# Predictions of a model fitted to DFT for possibly hypothetical materials (not first-principles results)

Compound  Functional  Remark  Static k value
Y2O3-La2O3-GeO2 glass (20.6 mol% La2O3 and 13.1 mol% GeO2, balance Y2O3)  ML-r²SCAN  a learned potential made the glass  19.4
Al2O3-Lu2O3-HfO2-SiO2 glass (22 mol% HfO2, 20.5 mol% SiO2 and 16.5 mol% Lu2O3, balance Al2O3)  ML-r²SCAN  a learned potential made the glass  10.4
amorphous W88B12 oxide  ML-r²SCAN  a learned potential made the glass  11.3
Ga21Se46Sn11Te22 glass  ML-r²SCAN  a learned potential made the glass  19.2
amorphous Si84Mg16 oxynitride with 6% N  ML-r²SCAN  a learned potential made the glass  4.96
Ti0.7Si0.3OxNy glass (N/(N+O) = 0.5)  ML-r²SCAN  a learned potential made the glass  23.4
Te0.67Si0.29Ti0.04O2 glass  ML-r²SCAN  a learned potential made the glass  14.9
Ta2O5-Al2O3-PbO glass (31.2 mol% Ta2O5 and 25 mol% Al2O3, balance PbO)  ML-r²SCAN  a learned potential made the glass  15.8
B2O3-MgO-Ga2O3 glass (34.9 mol% B2O3 and 20.2 mol% Ga2O3, balance MgO)  ML-r²SCAN  a learned potential made the glass  7.43
Si0.7Al0.16Ca0.14OxNy glass (N/(N+O) = 0.35)  ML-r²SCAN  a learned potential made the glass  7.6
amorphous Si60Y34Al6 oxide  ML-r²SCAN  a learned potential made the glass  8.5
SiO2-B2O3-HfO2-GeO2 glass (24.4 mol% HfO2, 19.8 mol% GeO2 and 16.3 mol% B2O3, balance SiO2)  ML-r²SCAN  a learned potential made the glass  6.12
Ti0.77Bi0.23O1.885 glass  ML-r²SCAN  a learned potential made the glass  32.8
Bi2O3-Ga2O3-SnO2 glass (34.1 mol% Bi2O3 and 28.5 mol% Ga2O3, balance SnO2)  ML-r²SCAN  a learned potential made the glass  18.5
C62La38 glass (3.013 g/cc)  ML-r²SCAN  a learned potential made the glass  17.9
Ge58S16Te26 glass  ML-r²SCAN  a learned potential made the glass  26.2
Si0.7Lu0.3OxNy glass (N/(N+O) = 0.72)  ML-r²SCAN  a learned potential made the glass  11.1
Si0.56Hf0.44OxNy glass (N/(N+O) = 0.32)  ML-r²SCAN  a learned potential made the glass  11.4
amorphous Al62W26Fe12 oxide  ML-r²SCAN  a learned potential made the glass  9.4
SiO2-CaO-SrO glass (31 mol% CaO and 6 mol% SrO, balance SiO2)  ML-r²SCAN  a learned potential made the glass  7.34
P0.64Ta0.36O2.5 glass  ML-r²SCAN  a learned potential made the glass  9.5
amorphous La64Ta36 oxide  ML-r²SCAN  a learned potential made the glass  22.6
Si0.68Al0.19Zr0.13OxNy glass (N/(N+O) = 0.25)  ML-r²SCAN  a learned potential made the glass  7.34
Ta2O5-ZrO2-Nb2O5 glass (33.3 mol% Ta2O5 and 14.8 mol% Nb2O5, balance ZrO2)  ML-r²SCAN  a learned potential made the glass  20.8